Surrogate-model predictions

hexagonal BN (0001)/rhombohedral Sb₂Te₂Se (0001)
functional: surrogate r2SCAN+rVV10
work of separation (WoS): 0.29 J/m²

Fm-3m ThSe(100) on Pm-3m TbZn(111)
functional: surrogate r2SCAN+rVV10
work of separation (WoS): 1.7 J/m²

I-4 BAsO4(100) on P212121 BeO2H2(001)
functional: surrogate r2SCAN+rVV10
work of separation (WoS): 0.69 J/m²

film of Os (0001) on orthorhombic perovskite-type LaScO₃ (100)
functional: surrogate r2SCAN+rVV10
remark: this method failed a lab check: a work of adhesion's change between two substrates
interfacial cleavage energy: 1.65 J/m²

L12 Ni₃Si (111)/cubic LuPd (100)
functional: surrogate r2SCAN+rVV10
work of separation (WoS): 3.83 J/m²

γ-Ni (111)/L12 TmIn₃ (111)
functional: surrogate r2SCAN+rVV10
work of separation (WoS): 3.02 J/m²

tetragonal Sn (110)/rhombohedral RbTbSe₂ (112̄0)
functional: surrogate r2SCAN+rVV10
remark: this method failed a lab check: work of separation
work of separation (WoS): 0.57 J/m²

C2/m BiSe2(10-1) on Pmn21 Cu2HgSiSe4(010)
functional: surrogate r2SCAN+rVV10
work of separation (WoS): 0.47 J/m²

F-43m InP(100) on Pnma LaYO3(100)
functional: surrogate r2SCAN+rVV10
work of separation (WoS): 1.02 J/m²

hexagonal Si₃N₄ (0001)/cubic Li₂Se (111)
functional: surrogate r2SCAN+rVV10
work of separation (WoS): 2.11 J/m²

body-centered cubic W (110)/hexagonal AlB₂ (101̄2)
functional: surrogate r2SCAN+rVV10
work of separation (WoS): 4.09 J/m²

cubic Ir₃Ge₇ (110)/face-centered cubic Au (111)
functional: surrogate r2SCAN+rVV10
work of separation (WoS): 2.06 J/m²